Approximate values from a learned model for possibly hypothetical materials.

We ran ML-r²SCAN+rVV10 with HSE06 band edges on monolayer PtTe2 on Ti2CCl2 (remark: this method failed a lab check) and found that its electron barrier is 0.76 eV. When ML indium monoselenide/nickel monoaluminide (110) is calculated with ML-r²SCAN+rVV10 with HSE06 band edges (remark: this method failed a lab check), the electron barrier is 0.49 eV. When ML tin monoxide/antimony(01-12) is calculated with ML-r²SCAN+rVV10 with HSE06 band edges (remark: this method failed a lab check), the electron barrier is 1.90 eV. We ran ML-r²SCAN+rVV10 with HSE06 band edges on ML zirconium diselenide/bismuth(01-12) (remark: this method failed a lab check) and found that its electron barrier is 0.24 eV. We ran ML-r²SCAN+rVV10 with HSE06 band edges on ML lead iodide/rhenium(10-10) (remark: this method failed a lab check) and found that its electron barrier is -0.14 eV. When monolayer WSi2N4 on Td-WTe2 is calculated with ML-r²SCAN+rVV10 with HSE06 band edges (remark: this method failed a lab check), the electron barrier is 1.58 eV. When ML gallium(II) sulfide/silver(100) is calculated with ML-r²SCAN+rVV10 with HSE06 band edges (remark: this method failed a lab check), the electron barrier is 0.45 eV. When ML molybdenum disulfide/Ti2CCl2 is calculated with ML-r²SCAN+rVV10 with HSE06 band edges (remark: this method failed a lab check), the electron barrier is 0.56 eV. When ML zirconium disulfide/zirconium ditelluride is calculated with ML-r²SCAN+rVV10 with HSE06 band edges (remark: this method failed a lab check), the electron barrier is 0.27 eV. When monolayer SnS on ZrSiTe is calculated with ML-r²SCAN+rVV10 with HSE06 band edges (remark: this method failed a lab check), the electron barrier is 1.72 eV. We ran ML-r²SCAN+rVV10 with HSE06 band edges on ML bismuth oxychloride/graphite (remark: this method failed a lab check) and found that its electron barrier is -0.01 eV. We ran ML-r²SCAN+rVV10 with HSE06 band edges on monolayer GeSe on ZrN(100) (remark: this method failed a lab check) and found that its electron barrier is 0.27 eV. We ran ML-r²SCAN+rVV10 with HSE06 band edges on ML zirconium disulfide/yttrium(10-10) (remark: this method failed a lab check) and found that its electron barrier is 0.51 eV. When ML zirconium nitride chloride/hafnium nitride (100) is calculated with ML-r²SCAN+rVV10 with HSE06 band edges (remark: this method failed a lab check), the electron barrier is -0.25 eV. When ML bismuth oxybromide/Td-MoTe2 is calculated with ML-r²SCAN+rVV10 with HSE06 band edges (remark: this method failed a lab check), the electron barrier is -0.11 eV. When monolayer SnO on Pd(111) is calculated with ML-r²SCAN+rVV10 with HSE06 band edges (remark: this method failed a lab check), the electron barrier is 1.89 eV. When ML titanium trisulfide/rhenium(0001) is calculated with ML-r²SCAN+rVV10 with HSE06 band edges (remark: this method failed a lab check), the electron barrier is 0.02 eV. When ML zirconium trisulfide/titanium(0001) is calculated with ML-r²SCAN+rVV10 with HSE06 band edges (remark: this method failed a lab check), the electron barrier is 0.06 eV. We ran ML-r²SCAN+rVV10 with HSE06 band edges on monolayer MoSi2N4 on Cu(111) (remark: this method failed a lab check) and found that its electron barrier is 0.60 eV. When monolayer WSSe (Se side down) on Rh(111) is calculated with ML-r²SCAN+rVV10 with HSE06 band edges (remark: this method failed a lab check), the electron barrier is 1.14 eV. When ML bismuth oxyiodide/tungsten disilicide (110) is calculated with ML-r²SCAN+rVV10 with HSE06 band edges (remark: this method failed a lab check), the electron barrier is -0.58 eV. When ML palladium disulfide/nickel(111) is calculated with ML-r²SCAN+rVV10 with HSE06 band edges (remark: this method failed a lab check), the electron barrier is 0.78 eV. When ML bismuth oxychloride/AuIn2(111) is calculated with ML-r²SCAN+rVV10 with HSE06 band edges (remark: this method failed a lab check), the electron barrier is -0.29 eV. When ML WSSe (Se side down)/palladium ditelluride is calculated with ML-r²SCAN+rVV10 with HSE06 band edges (remark: this method failed a lab check), the electron barrier is 1.37 eV. We ran ML-r²SCAN+rVV10 with HSE06 band edges on ML WSi2N4/tantalum nitride (110) (remark: this method failed a lab check) and found that its electron barrier is 0.46 eV. We ran ML-r²SCAN+rVV10 with HSE06 band edges on ML MoSi2N4/lead(100) (remark: this method failed a lab check) and found that its electron barrier is 0.20 eV. When ML platinum diselenide/hafnium(0001) is calculated with ML-r²SCAN+rVV10 with HSE06 band edges (remark: this method failed a lab check), the electron barrier is 1.34 eV. When ML bismuth oxychloride/molybdenum(111) is calculated with ML-r²SCAN+rVV10 with HSE06 band edges (remark: this method failed a lab check), the electron barrier is -0.55 eV. We ran ML-r²SCAN+rVV10 with HSE06 band edges on ML tungsten diselenide/vanadium ditelluride (remark: this method failed a lab check) and found that its electron barrier is 1.30 eV. We ran ML-r²SCAN+rVV10 with HSE06 band edges on ML tungsten disulfide/CuZn(110) (remark: this method failed a lab check) and found that its electron barrier is 0.56 eV. We ran ML-r²SCAN+rVV10 with HSE06 band edges on ML h-BN/titanium(0001) (remark: this method failed a lab check) and found that its electron barrier is 1.91 eV. We ran ML-r²SCAN+rVV10 with HSE06 band edges on ML molybdenum diselenide/Ti2CCl2 (remark: this method failed a lab check) and found that its electron barrier is 0.92 eV.